Approximate values from a learned model for possibly hypothetical materials (not simulated directly)

We ran ML-r2SCAN+U on orthorhombic BaBiFe2O5 in Pmma, orthorhombic (at 300 K) and found that its 100 × κC/(κP + κC) is 17.7.
We ran ML-r2SCAN+U on monoclinic Ca2V2O7 (calcium pyrovanadate) in C2/m, monoclinic and found that its predicted logarithmic volume derivative of the minimum direct bandgap is -1.49 eV.
When Ta2C(0001) on V2AlC(0001) is calculated with ML-r2SCAN+rVV10, the ΔΦ (Ta2C relative to V2AlC) is 0.20 eV.
We ran ML-r2SCAN+rVV10 on tetragonal SrBa2BiP in P4/mmm, tetragonal and found that its elastic stiffness C66 is 18.5 GPa.
When monoclinic CeSbO3 in P21/m, monoclinic is calculated with ML-r2SCAN+U shifted to the HSE06 gap, the birefringence in the long-wavelength limit is 0.102.
We ran ML-r2SCAN+rVV10 on ThI3Cl in C2/m and found that its predicted volumetric deformation potential of the energy gap is 1.83 eV.
We ran ML-DFT (r2SCAN) on monoclinic LiNd3ErGe4 in Cm, monoclinic and found that its L* value is 73.4.
When Ca5Y5Ga4CuPd in P4mm is calculated with ML-DFT (r2SCAN), the elastic stiffness C13 is 33 GPa.
When monoclinic NaGeO(PO4) in C2/c, monoclinic is calculated with ML-hybrid DFT (HSE06), the predicted energy gap including spin-orbit interaction is 5.65 eV.
When orthorhombic Co5Pt in Amm2, orthorhombic is calculated with ML-DFT (r2SCAN), the Im ε_inter at ħω = 0.5 eV is 71.
We ran ML-DFT (r2SCAN) on a neutral vacant magnesium site in monoclinic MgAs2 in P21/c, monoclinic (Mg-rich) and found that its ΔEf without atomic relaxation is 3.62 eV.
When rhombohedral Pu2RaMnO6 in R3, rhombohedral is calculated with ML-DFT (r2SCAN), the total magnetic moment per atom is 0.988 Bohr magnetons per atom.